Crystal, Symmetry, System, Theory, Remark, Result
LaHfV4FeO13, P-1, -, ML-r²SCAN+U and HSE06, -, ε(0) 19
Fe₄Co₁₂Cu₂Si₃Pd₆, "Pmn2₁, orthorhombic", -, ML-r2SCAN, -, bulk resistivity at room temperature 15 μΩ cm
CoMoTi₄, "P3m1, trigonal", -, ML-r2SCAN, -, plasma frequency 2.6 eV
Mo₃Rb₁₀K₅Br₁₈, "Cmce, orthorhombic", -, ML-r²SCAN+rVV10, -, electron band mass 3 m_e
BiZnCs, "Cmcm, orthorhombic", -, ML-r²SCAN+rVV10, -, E_form -0.3 eV per atom
Na2Zr4Sc4PbS16, Cc, "Zr vacancy, in the growth that favours it most", ML-r²SCAN+rVV10 with HSE06 band edges, further charges may be stable, formation energy ΔEf with the Fermi level at the center of the bandgap 2.0 eV
"junction between InP and In₀.₅Al₀.₅As, (001) orientation, at the in-plane lattice constant of InP₀.₈₇₅Sb₀.₁₂₅", -, -, ML-HSE06+SOC, this method failed a lab check, Ev(InP) - Ev(In₀.₅Al₀.₅As) -0.2 eV
Sb₃O₄Cl, "P2/c, monoclinic", -, ML-r2SCAN, -, r2SCAN high-frequency relative permittivity 4.7
Ta₇PbO₁₉, "P4/mmm, tetragonal", -, ML-r2SCAN, -, bulk modulus K 213 GPa
Ca0.5Pb0.5Zr0.75Hf0.25O3/NaTa0.25Nb0.75O3 on NaTa0.25Nb0.75O3(001), -, -, an ML model of a dielectric-dependent hybrid+SOC, this method failed a lab check, Ec(NaTa₀.₂₅Nb₀.₇₅O₃) - Ec(Ca₀.₅Pb₀.₅Zr₀.₇₅Hf₀.₂₅O₃) -1.9 eV
non-crystalline Ga₃₀Hf₆Te₄₅Se₁₉, -, -, ML-r²SCAN+rVV10, a learned potential made the glass, gravimetric density 5.5 g cm⁻³
Ge0.875Sn0.125/Si0.71875Ge0.28125 on Ge(110), -, -, ML-HSE06+SOC, this method failed a lab check, Ev(Ge₀.₈₇₅Sn₀.₁₂₅) - Ev(Si₀.₇₁₈₇₅Ge₀.₂₈₁₂₅) 0.7 eV